Estimates for ideal, clean interfaces

film of cubic Co<sub>2</sub>MnGa (110) on orthorhombic PbZrO<sub>3</sub> (100); estimated r2SCAN+rVV10 (remark: this method failed a lab check: work of separation); interfacial work of separation: 1.26 J m⁻²
film of fcc Ni (111) on cubic SrF<sub>2</sub> (111); estimated r2SCAN+rVV10 (remark: this method failed a lab check: work of separation); interfacial work of separation: 0.6 J m⁻²
film of cubic Fe<sub>3</sub>O<sub>4</sub> (110) on fcc Ag (110); estimated r2SCAN+rVV10; interfacial work of separation: 1.26 J m⁻²
film of cubic YPo (100) on tetragonal Zr<sub>3</sub>GeO<sub>8</sub> (001); estimated r2SCAN+rVV10 (remark: this method failed a lab check: work of separation); interfacial work of separation: 2.18 J m⁻²
R-3m LaCuO2(01-12) on I4/mcm RbN3(001); estimated r2SCAN+rVV10; interfacial work of separation: 0.53 J m⁻²
film of L12 HfIr<sub>3</sub> (111) on rhombohedral As (0001); estimated r2SCAN+rVV10; interfacial work of separation: 2.38 J m⁻²
Pm-3m BaMoO3(100) on Fd-3m PrPt2(100); estimated r2SCAN+rVV10; interfacial work of separation: 2.89 J m⁻²
P63/mmc MnTe(0001) on P-4m2 Ga2AsP(100) [zincblende (110)]; estimated r2SCAN+rVV10; interfacial work of separation: 0.58 J m⁻²
Ba (110) bonded to tetragonal zirconia-structured ZrO<sub>2</sub> (001); estimated r2SCAN+rVV10 (remark: this method failed a lab check: a work of adhesion's change between two substrates); interfacial work of separation: 1.28 J m⁻²
film of monoclinic Ti<sub>8</sub>Se<sub>3</sub> (20-1) on cubic Co<sub>2</sub>MnSi (110); estimated r2SCAN+rVV10; interfacial work of separation: 3.83 J m⁻²
NiAl (110) bonded to W<sub>2</sub>B (101); estimated r2SCAN+rVV10 (remark: this method has passed no lab check, and failed one on pairs that react); interfacial work of separation: 4.01 J m⁻²
film of C15 LuIr<sub>2</sub> (111) on rhombohedral KNdTe<sub>2</sub> (0001); estimated r2SCAN+rVV10 (remark: this method failed a lab check: work of separation); interfacial work of separation: 0.76 J m⁻²
film of monoclinic HfTe<sub>3</sub> (001) on cubic TiN (100); estimated r2SCAN+rVV10; interfacial work of separation: 1.17 J m⁻²
film of δ-Ni<sub>2</sub>Si (001) on B2 TiTc (100); estimated r2SCAN+rVV10; interfacial work of separation: 4.78 J m⁻²
film of MAX-phase Ti<sub>2</sub>AlN (0001) on rhombohedral NaHoS<sub>2</sub> (0001); estimated r2SCAN+rVV10 (remark: this method failed a lab check: work of separation); interfacial work of separation: 1.46 J m⁻²
film of hexagonal VP (10-10) on hexagonal LiO (10-12); estimated r2SCAN+rVV10 (remark: this method failed a lab check: work of separation); interfacial work of separation: 2.84 J m⁻²
Cmce BaSiN2(010) on Fm-3m LiBr(110); estimated r2SCAN+rVV10; interfacial work of separation: 0.37 J m⁻²
Fm-3m PtIn2(110) on Fm-3m Ni(111); estimated r2SCAN+rVV10; interfacial work of separation: 2.98 J m⁻²
film of cubic LaSn<sub>3</sub> (100) on cubic FeNi<sub>3</sub> (100); estimated r2SCAN+rVV10; interfacial work of separation: 3.42 J m⁻²
Fm-3m GdSb(100) on F-43m CdTe(110); estimated r2SCAN+rVV10 (remark: this method failed a lab check: work of separation); interfacial work of separation: 0.76 J m⁻²
film of orthorhombic ZrSi (001) on ferroelectric orthorhombic HfO<sub>2</sub> (110); estimated r2SCAN+rVV10 (remark: this method failed a lab check: work of separation); interfacial work of separation: 2.19 J m⁻²
film of rock-salt TbAs (100) on tetragonal Nb<sub>4</sub>N<sub>5</sub> (100); estimated r2SCAN+rVV10; interfacial work of separation: 1.6 J m⁻²
film of rhombohedral Ti<sub>2</sub>O<sub>3</sub> (01-12) on orthorhombic Ca<sub>2</sub>Sn (001); estimated r2SCAN+rVV10 (remark: this method failed a lab check: work of separation); interfacial work of separation: 1.35 J m⁻²
film of orthorhombic Ir<sub>2</sub>Si (001) on hexagonal GaN (10-10); estimated r2SCAN+rVV10 (remark: this method failed a lab check: work of separation); interfacial work of separation: 2.51 J m⁻²
Fm-3m LaN(100) on Fd-3m Si(100); estimated r2SCAN+rVV10; interfacial work of separation: 3.47 J m⁻²
film of cubic CdS (110) on tetragonal La<sub>2</sub>O<sub>2</sub>Te (103); estimated r2SCAN+rVV10; interfacial work of separation: 0.69 J m⁻²
film of B2 PrMg (100) on cubic ZrIr<sub>3</sub> (100); estimated r2SCAN+rVV10; interfacial work of separation: 4.52 J m⁻²
Pb (001) bonded to Zr-terminated SrZrO<sub>3</sub> (101); estimated r2SCAN+rVV10 (remark: this method failed a lab check: a work of adhesion's change between two substrates); interfacial work of separation: 0.6 J m⁻²
film of orthorhombic CaAg (010) on orthorhombic NiGe (101); estimated r2SCAN+rVV10; interfacial work of separation: 2.09 J m⁻²
Fe (110) bonded to ZnTiO<sub>3</sub> (10−14); estimated r2SCAN+rVV10 (remark: this method failed a lab check: a work of adhesion's change between two substrates); interfacial work of separation: 1.82 J m⁻²
Pm-3n V3Sn(100) on Pm-3m ScAl3(100); estimated r2SCAN+rVV10; interfacial work of separation: 3.29 J m⁻²
film of cubic Laves phase PrPt<sub>2</sub> (110) on hexagonal ZnO (11-20); estimated r2SCAN+rVV10 (remark: this method failed a lab check: work of separation); interfacial work of separation: 2.3 J m⁻²